* Ag8AsSc2 [P-6m2]: ML-DFT-r2SCAN interband contribution to ε2 at 2 eV 15